Surrogate-model predictions

formula, space group, case, theory, result
wurtzite AlN, P63mc, As-on-N substitution directly beside an interstitial Co atom, ML-predicted HSE06, binding energy of the complex formed via As_N(0) + Co_i(+2) → As_N–Co_i(+2) 0.51 eV
wurtzite ZnO, -, complex of Sr substituting for Zn and Mn at an interstitial site at nearest-neighbour separation, ML-HSE06, binding energy when E_F lies at the conduction band's bottom 0.06 eV
diamond cubic Si, Fd-3m, "Pt on Si's site next to interstitial vanadium (V, which isn't a vacancy)", surrogate DFT-HSE06, "E_bind (E_F = E_v + E_g/2, energy cost of separating the pair) 1.24 eV"
TiO2, P42/mnm, "H atom at an interstitial site in the -1 charge state, rutile", surrogate HSE06, rate-limiting migration barrier 0.85 eV